Neural-network predictions for materials that may not exist:

Calculations on KNbO3/Ba0.5Pb0.5Sn0.5Ti0.5O3 on LaInO3(001) with an ML model of a dielectric-dependent hybrid + spin-orbit coupling (remark: this method failed a lab check) yield a barrier height for electrons going from KNbO₃ to Ba₀.₅Pb₀.₅Sn₀.₅Ti₀.₅O₃ of 1.3 eV.

Calculations on KSbO3/KTaO3 on NaTaO3(001) with an ML model of a dielectric-dependent hybrid + spin-orbit coupling (remark: this method failed a lab check) yield a barrier height for electrons going from KSbO₃ to KTaO₃ of 2.5 eV.

Calculations on the SrHf₀.₅Zr₀.₅O₃/Pb₀.₅Sr₀.₅SnO₃ heterojunction (substrate: Ba₀.₅Sr₀.₅TiO₃(001)) with an ML model of a dielectric-dependent hybrid + spin-orbit coupling (remark: this method failed a lab check) yield a barrier height for electrons going from SrZr₀.₅Hf₀.₅O₃ to Sr₀.₅Pb₀.₅SnO₃ of -1.8 eV.

Calculations on the PbSnO₃/Ca₀.₅Pb₀.₅Sn₀.₅Ti₀.₅O₃ heterojunction (substrate: PrScO₃(001)) with an ML model of a dielectric-dependent hybrid + spin-orbit coupling (remark: this method failed a lab check) yield a barrier height for electrons going from PbSnO₃ to Ca₀.₅Pb₀.₅Sn₀.₅Ti₀.₅O₃ of 0.7 eV.

With an ML model of a dielectric-dependent hybrid + spin-orbit coupling, we obtain for β-Al1.5In0.5O3/β-Al1.25In0.25Ga0.5O3 on β-AlIn0.25Ga0.75O3(001) (remark: this method failed a lab check) a barrier height for electrons going from β-Al₁.₅In₀.₅O₃ to β-Al₁.₂₅In₀.₂₅Ga₀.₅O₃ of -0.1 eV.

Calculations on the β-Ga₁.₅Al₀.₅O₃/β-Ga₀.₇₅Al₁.₂₅O₃ heterojunction (substrate: β-AlGaO₃(001)) with an ML model of a dielectric-dependent hybrid + spin-orbit coupling (remark: this method failed a lab check) yield a barrier height for electrons going from β-Al₀.₅Ga₁.₅O₃ to β-Al₁.₂₅Ga₀.₇₅O₃ of 0.8 eV.

Calculations on the β-Ga₀.₅Al₁.₅O₃/β-Ga₂O₃ heterojunction (substrate: β-Al₀.₂₅In₀.₂₅Ga₁.₅O₃(010)) with an ML model of a dielectric-dependent hybrid + spin-orbit coupling (remark: this method failed a lab check) yield a barrier height for electrons going from β-Al₁.₅Ga₀.₅O₃ to β-Ga₂O₃ of -1.4 eV.

With an ML model of a dielectric-dependent hybrid + spin-orbit coupling, we obtain for the KNb₀.₅Ta₀.₅O₃/PbHfO₃ heterojunction (substrate: SrTiO₃(001)) (remark: this method failed a lab check) a barrier height for electrons going from KTa₀.₅Nb₀.₅O₃ to PbHfO₃ of 0.7 eV.

Calculations on the β-Ga₁.₇₅In₀.₂₅O₃/β-In₀.₅Al₁.₅O₃ heterojunction (substrate: β-Ga₂O₃(001)) with an ML model of a dielectric-dependent hybrid + spin-orbit coupling (remark: this method failed a lab check) yield a barrier height for electrons going from β-In₀.₂₅Ga₁.₇₅O₃ to β-Al₁.₅In₀.₅O₃ of 1.0 eV.

With an ML model of a dielectric-dependent hybrid + spin-orbit coupling, we obtain for the SrGeO₃/YScO₃ heterojunction (substrate: CaZr₀.₂₅Hf₀.₇₅O₃(001)) (remark: this method failed a lab check) a barrier height for electrons going from SrGeO₃ to YScO₃ of 3.9 eV.

Calculations on the β-Ga₀.₇₅Al₁.₂₅O₃/β-Al₀.₇₅In₀.₅Ga₀.₇₅O₃ heterojunction (substrate: β-Ga₂O₃(001)) with an ML model of a dielectric-dependent hybrid + spin-orbit coupling (remark: this method failed a lab check) yield a barrier height for electrons going from β-Al₁.₂₅Ga₀.₇₅O₃ to β-Al₀.₇₅In₀.₅Ga₀.₇₅O₃ of -1.0 eV.

With an ML model of a dielectric-dependent hybrid + spin-orbit coupling, we obtain for Sr0.5Pb0.5ZrO3/Sr0.5Pb0.5HfO3 on KNbO3(001) (remark: this method failed a lab check) a barrier height for electrons going from Sr₀.₅Pb₀.₅ZrO₃ to Sr₀.₅Pb₀.₅HfO₃ of -0.4 eV.

Calculations on β-Ga2O3/β-AlIn0.25Ga0.75O3 on β-Al0.5In0.5GaO3(010) with an ML model of a dielectric-dependent hybrid + spin-orbit coupling (remark: this method failed a lab check) yield a barrier height for electrons going from β-Ga₂O₃ to β-AlIn₀.₂₅Ga₀.₇₅O₃ of 0.6 eV.

With an ML model of a dielectric-dependent hybrid + spin-orbit coupling, we obtain for the SrTiO₃/SrSnO₃ heterojunction (substrate: PbSn₀.₅Ti₀.₅O₃(001)) (remark: this method failed a lab check) a barrier height for electrons going from SrTiO₃ to SrSnO₃ of 0.0 eV.

With an ML model of a dielectric-dependent hybrid + spin-orbit coupling, we obtain for the SrSnO₃/NaSbO₃ heterojunction (substrate: LSAT(001)) (remark: this method failed a lab check) a barrier height for electrons going from SrSnO₃ to NaSbO₃ of -1.5 eV.

With an ML model of a dielectric-dependent hybrid + spin-orbit coupling, we obtain for the KNbO₃/PbHfO₃ heterojunction (substrate: SrHfO₃(001)) (remark: this method failed a lab check) a barrier height for electrons going from KNbO₃ to PbHfO₃ of 1.2 eV.

Calculations on NaTa0.25Sb0.75O3/La0.5Y0.5LuO3 on PbTiO3(001) with an ML model of a dielectric-dependent hybrid + spin-orbit coupling (remark: this method failed a lab check) yield a barrier height for electrons going from NaTa₀.₂₅Sb₀.₇₅O₃ to La₀.₅Y₀.₅LuO₃ of 3.5 eV.

With an ML model of a dielectric-dependent hybrid + spin-orbit coupling, we obtain for La0.5Y0.5Al0.25Ga0.75O3/KTaO3 on YScO3(001) (remark: this method failed a lab check) a barrier height for electrons going from La₀.₅Y₀.₅Al₀.₂₅Ga₀.₇₅O₃ to KTaO₃ of -2.4 eV.

Calculations on the Ag₀.₅K₀.₅NbO₃/KTaO₃ heterojunction (substrate: K₀.₅Ag₀.₅TaO₃(001)) with an ML model of a dielectric-dependent hybrid + spin-orbit coupling (remark: this method failed a lab check) yield a barrier height for electrons going from K₀.₅Ag₀.₅NbO₃ to KTaO₃ of 0.6 eV.

Calculations on the BaSn₀.₂₅Zr₀.₇₅O₃/Ba₀.₅Pb₀.₅Zr₀.₇₅Ge₀.₂₅O₃ heterojunction (substrate: PbSn₀.₇₅Ti₀.₂₅O₃(001)) with an ML model of a dielectric-dependent hybrid + spin-orbit coupling (remark: this method failed a lab check) yield a barrier height for electrons going from BaZr₀.₇₅Sn₀.₂₅O₃ to Ba₀.₅Pb₀.₅Zr₀.₇₅Ge₀.₂₅O₃ of -0.4 eV.

With an ML model of a dielectric-dependent hybrid + spin-orbit coupling, we obtain for the LaGaO₃/Ba₀.₅Pb₀.₅Zr₀.₇₅Ge₀.₂₅O₃ heterojunction (substrate: CaTiO₃(001)) (remark: this method failed a lab check) a barrier height for electrons going from LaGaO₃ to Ba₀.₅Pb₀.₅Zr₀.₇₅Ge₀.₂₅O₃ of -1.0 eV.

With an ML model of a dielectric-dependent hybrid + spin-orbit coupling, we obtain for the β-Al₀.₂₅In₀.₅Ga₁.₂₅O₃/β-Ga₁.₇₅Al₀.₂₅O₃ heterojunction (substrate: β-Al₀.₇₅Ga₁.₂₅O₃(010)) (remark: this method failed a lab check) a barrier height for electrons going from β-Al₀.₂₅In₀.₅Ga₁.₂₅O₃ to β-Al₀.₂₅Ga₁.₇₅O₃ of 0.6 eV.

Calculations on the KNbO₃/Pb₀.₅Ba₀.₅SnO₃ heterojunction (substrate: PbSnO₃(001)) with an ML model of a dielectric-dependent hybrid + spin-orbit coupling (remark: this method failed a lab check) yield a barrier height for electrons going from KNbO₃ to Ba₀.₅Pb₀.₅SnO₃ of 0.1 eV.

Calculations on the KTaO₃/BiSc₀.₂₅Al₀.₇₅O₃ heterojunction (substrate: BiAl₀.₇₅Sc₀.₂₅O₃(001)) with an ML model of a dielectric-dependent hybrid + spin-orbit coupling (remark: this method failed a lab check) yield a barrier height for electrons going from KTaO₃ to BiAl₀.₇₅Sc₀.₂₅O₃ of 0.4 eV.

Calculations on β-Al0.25In0.5Ga1.25O3/β-Al0.75Ga1.25O3 on β-Al0.75In0.25GaO3(−201) with an ML model of a dielectric-dependent hybrid + spin-orbit coupling (remark: this method failed a lab check) yield a barrier height for electrons going from β-Al₀.₂₅In₀.₅Ga₁.₂₅O₃ to β-Al₀.₇₅Ga₁.₂₅O₃ of 0.6 eV.

With an ML model of a dielectric-dependent hybrid + spin-orbit coupling, we obtain for the Sr₀.₅Ba₀.₅ZrO₃/CaSnO₃ heterojunction (substrate: La₀.₅Bi₀.₅InO₃(001)) (remark: this method failed a lab check) a barrier height for electrons going from Ba₀.₅Sr₀.₅ZrO₃ to CaSnO₃ of -1.4 eV.

With an ML model of a dielectric-dependent hybrid + spin-orbit coupling, we obtain for the LaYO₃/Ca₀.₅Ba₀.₅HfO₃ heterojunction (substrate: NdScO₃(001)) (remark: this method failed a lab check) a barrier height for electrons going from LaYO₃ to Ba₀.₅Ca₀.₅HfO₃ of -1.4 eV.

Calculations on β-Al1.5In0.5O3/β-Al0.5In0.25Ga1.25O3 on β-In0.25Ga1.75O3(001) with an ML model of a dielectric-dependent hybrid + spin-orbit coupling (remark: this method failed a lab check) yield a barrier height for electrons going from β-Al₁.₅In₀.₅O₃ to β-Al₀.₅In₀.₂₅Ga₁.₂₅O₃ of -0.6 eV.

With an ML model of a dielectric-dependent hybrid + spin-orbit coupling, we obtain for the BaZrO₃/LaIn₀.₂₅Sc₀.₇₅O₃ heterojunction (substrate: LaAl₀.₅Y₀.₅O₃(001)) (remark: this method failed a lab check) a barrier height for electrons going from BaZrO₃ to LaSc₀.₇₅In₀.₂₅O₃ of 1.6 eV.

With an ML model of a dielectric-dependent hybrid + spin-orbit coupling, we obtain for the β-In₀.₂₅Al₀.₇₅GaO₃/β-Ga₁.₂₅Al₀.₇₅O₃ heterojunction (substrate: β-Al₁.₂₅In₀.₅Ga₀.₂₅O₃(−201)) (remark: this method failed a lab check) a barrier height for electrons going from β-Al₀.₇₅In₀.₂₅GaO₃ to β-Al₀.₇₅Ga₁.₂₅O₃ of 0.0 eV.

Calculations on the β-Al₁.₂₅In₀.₂₅Ga₀.₅O₃/β-Ga₀.₇₅Al₁.₂₅O₃ heterojunction (substrate: β-Al₀.₅Ga₁.₅O₃(001)) with an ML model of a dielectric-dependent hybrid + spin-orbit coupling (remark: this method failed a lab check) yield a barrier height for electrons going from β-Al₁.₂₅In₀.₂₅Ga₀.₅O₃ to β-Al₁.₂₅Ga₀.₇₅O₃ of 0.5 eV.

With an ML model of a dielectric-dependent hybrid + spin-orbit coupling, we obtain for the β-Al₁.₂₅In₀.₂₅Ga₀.₅O₃/β-Ga₁.₂₅Al₀.₇₅O₃ heterojunction (substrate: β-Al₀.₂₅In₀.₅Ga₁.₂₅O₃(−201)) (remark: this method failed a lab check) a barrier height for electrons going from β-Al₁.₂₅In₀.₂₅Ga₀.₅O₃ to β-Al₀.₇₅Ga₁.₂₅O₃ of -0.2 eV.